Estimates from a network trained on simulations for possibly hypothetical materials (not calculations)

[an ML model of a dielectric-dependent hybrid+SOC] junction between AgTaO3 and CaHf0.25Ti0.75O3, coherently strained to (001)-oriented PbZr0.75Ti0.25O3 (remark: this method failed a lab check): valence band offset Ev(AgTaO3) − Ev(CaHf0.25Ti0.75O3) = 0.5 eV
[ML-DFT-r2SCAN] SrSm2Pd [I41/amd], neutral Sm vacancy, Sm-rich: energy of formation = 1.7 eV
[ML-DFT-HSE06] C6H8Mg2F6N4 [C2/c]: predicted band gap = 5.3 eV
[ML-DFT-r2SCAN] Ge3As4 [P-43m], temperature: 300: directionally averaged lattice thermal conductivity κl at 300 K for a monoisotopic composition (Peierls–Boltzmann equation, r2SCAN) = 14 W m⁻¹ K⁻¹
[ML-r2SCAN+rVV10] SrYAuTe2S [Cmcm]: shear modulus μ = 27 GPa
[ML-r2SCAN+rVV10] lithium zinc arsenide [No. 216], (100) surface: E_vac − E_VBM = 3.9 eV
[an ML model of a dielectric-dependent hybrid+SOC] junction between Ba0.5Sr0.5HfO3 and Sr0.5Pb0.5SnO3, coherently strained to (001)-oriented PrScO3 (remark: this method failed a lab check): valence band offset Ev(Ba0.5Sr0.5HfO3) − Ev(Sr0.5Pb0.5SnO3) = -0.9 eV
[ML-r2SCAN+rVV10] Pb2PoTe [P4/mmm]: shear modulus μ = 25 GPa
[ML-DFT-r2SCAN] Ho5Pt4 [No. 123]: shear modulus μ = 30 GPa
[ML-DFT-r2SCAN] Zn21PtGe8Te6 [No. 8], (001) surface: surface energy per unit area = 0.4 J m-2
[ML-DFT-HSE06] Ca2BiVO6 [Cmc21], Ge on Bi's site (remark: further charges may be stable): (0/1-) charge transition level above the VBM = 2.4 eV
[ML-DFT-r2SCAN] largely disordered SnY on amorphous HfO2 (remark: a learned potential made the glass; this method failed a lab check): effective workfunction Φ_eff = 3.4 eV